Rough figures, taken from calculations and perturbed at random

{"formula": "alpha-SnO", "sg": "P4/nmm", "case": "N substitutional on O neighboring an Y substitutional on Sn", "xc": "approximate HSE06", "remark": "N_O–Y_Sn(0) has rearranged away from the named sites", "E_bind (isolated defects minus complex) for neutral pair from neutral constituents [eV]": 1.16}
{"formula": "BN", "sg": "F-43m", "case": "Mg substitutional on B neighboring a S substitutional on N", "xc": "approximate HSE06", "E_bind (isolated defects minus complex) for Fermi level in the middle of the gap [eV]": 0.13}
{"formula": "hexagonal La2O3", "sg": "P-3m1", "case": "Al on La's site next to interstitial H", "xc": "approximate HSE06", "E_bind (isolated defects minus complex) for Al_La^{×} + H_i^{•} ⇌ (Al_La–H_i)^{•} [eV]": 1.15}
{"formula": "zincblende SiGe", "case": "P substitutional on Ge neighboring interstitial O, ordered mixed crystal", "xc": "approximate HSE06", "E_bind (isolated defects minus complex) for Fermi level at the conduction band minimum [eV]": 0.5}
{"formula": "θ-Al2O3", "case": "Ga substitutional on Al neighboring a Hf substitutional on Al", "xc": "approximate HSE06", "E_bind (isolated defects minus complex) for Fermi level at the valence band maximum [eV]": 0.24}
{"formula": "bixbyite In2O3", "case": "Ga substitutional on In neighboring a N substitutional on O", "xc": "approximate HSE06", "E_bind (isolated defects minus complex) for Ga_In^{×} + N_O^{••} ⇌ (Ga_In–N_O)^{••} [eV]": 0.98}
{"formula": "quartz (SiO2)", "sg": "P3_221", "case": "C substitutional on Si neighboring a S substitutional on O", "xc": "approximate HSE06", "remark": "C_Si–S_O can rearrange into a lower defect", "E_bind (isolated defects minus complex) for C_Si^{×} + S_O^{×} + e⁻ ⇌ (C_Si–S_O)′ [eV]": 1.36}
{"formula": "ZnTe", "sg": "F-43m", "case": "Cl on Te's site next to N on Te's site", "xc": "approximate HSE06", "remark": "the host may rearrange around Cl_Te–N_Te(-2); the host may rearrange around Cl_Te(-1)", "E_bind (isolated defects minus complex) for Cl_Te′ + N_Te′ ⇌ (Cl_Te–N_Te)′′ [eV]": 0.59}
{"formula": "rutile GeO2", "sg": "P4_2/mnm", "case": "As substitutional on Ge neighboring a N substitutional on O", "xc": "approximate HSE06", "remark": "As_Ge–N_O(+6) may not be converged; the host may rearrange around As_Ge–N_O(+6); N_O(+5) can rearrange into a lower defect; N_O(+5) may not be converged; the host may rearrange around N_O(+5)", "E_bind (isolated defects minus complex) for Fermi level at the valence band maximum [eV]": -0.88}
{"formula": "4H-SiC", "case": "Ge substitutional on Si neighboring a Sc substitutional on Si", "xc": "approximate HSE06", "E_bind (isolated defects minus complex) for Fermi level in the middle of the gap [eV]": 0}
{"formula": "rutile SnO2", "case": "N substitutional on O neighboring a Nb substitutional on Sn", "xc": "approximate HSE06", "E_bind (isolated defects minus complex) for N_O′ + Nb_Sn^{•} ⇌ (N_O–Nb_Sn)^{×} [eV]": 1.29}
{"formula": "monoclinic ZrO2", "sg": "P2_1/c", "case": "Ca substitutional on Zr neighboring a Ta substitutional on Zr", "xc": "approximate HSE06", "remark": "the host may rearrange around Ca_Zr–Ta_Zr(+1); the host may rearrange around Ca_Zr(0)", "E_bind (isolated defects minus complex) for Fermi level at the host's own trapped hole's level [eV]": 0.24}
{"formula": "ZrSiO4", "sg": "I4_1/amd", "case": "Al substitutional on Si neighboring a P substitutional on Si", "xc": "approximate HSE06", "E_bind (isolated defects minus complex) for neutral pair from neutral constituents [eV]": 5.42}
{"formula": "diamond (C)", "case": "substitutional B impurity neighboring a substitutional Si impurity", "xc": "approximate HSE06", "E_bind (isolated defects minus complex) for neutral pair from neutral constituents [eV]": 0.15}
{"formula": "diamond cubic Si", "case": "substitutional Zn impurity neighboring interstitial Co", "xc": "approximate HSE06", "E_bind (isolated defects minus complex) for Zn_Si′′ + Co_i^{•} ⇌ (Zn_Si–Co_i)′ [eV]": 0.87}
{"formula": "HfO2", "sg": "Pca2_1", "case": "oxygen divacancy", "xc": "approximate HSE06", "E_bind (isolated defects minus complex) for V_O^{••} + V_O^{••} ⇌ (V_O–V_O)^{••••} [eV]": -0.18}